Estimates, from a fitted model

For each compound: ML-estimated characteristic Debye temperature [kelvins]; ML-estimated bulk modulus [GPa]; ML-estimated highest zone-centre phonon frequency [cm⁻¹]; ML-estimated Young modulus [GPa]
DyCe2Sn | 174 44.0 140 62
Fe2Sb | 257 105 250 84
PtC4Al | 404 119 1800 135
Ta3.83Ti0.94Te4 | 179 42.7 260 63
LiGa(SO4)2 | 457 48.1 1300 79
Ag3Nd2RbO5 | 250 78 590 72
Te0.95P0.05O2 | 243 50.0 850 55
MgNi3N | 342 159 570 177
Ru4Fe3O12 | 536 239 700 229
VHf6As2 | 260 135 280 191
Os4YbSb12 (Im-3) | 255 109 230 138
V2Te3 | 215 51 250 76
BiMgCs | 158 18.4 240 28.4
Sc6Te2O | 318 84 380 116
Fe2Nb2C3 (C2/m) | 573 262 720 341
YRe1.05Mo0.95 | 279 177 290 155